Values estimated by a neural network for possibly hypothetical materials (not simulated directly)

ML-r2SCAN+rVV10 run on 72SiO2-20.4GeO2-7.5Al2O3 glass (mol%) (remark: a learned potential made the glass) finished: Young's modulus of elasticity = 65 GPa
ML-r2SCAN+rVV10 run on tetragonal TiAl3(112)/tetragonal PdHg(110), fit 3 (remark: this method failed a lab check) finished: interface separation energy = 2.65 J/m2
ML-r2SCAN+rVV10 run on Tl2TeO4(10-12) surface [P-3m1] finished: γ_surf = 0.36 J/m2
ML-r²SCAN run on Na4ZrRuO6(10-13) surface [P-6m2] finished: IP = 2.66 eV
ML-r2SCAN+U run on Fr2Sr2ZrCoO6 [P-1], at 300 K finished: phonon thermal conductivity of the isotopically pure crystal = 1.88 W/(m K)
ML-r2SCAN with HSE06 band edges run on CaAl4O7 [Pmn21], O interstitial (remark: further charges may be stable) finished: ε(0/-) − Ev = 2.68 eV
ML-HSE run on Mg3Te2O [I-43m], O interstitial (remark: further charges may be stable) finished: ε(+/0) − Ev = 0.37 eV
ML-r²SCAN run on Fr2PuF6 [P-3m1] finished: estimated electronic band gap = 1.57 eV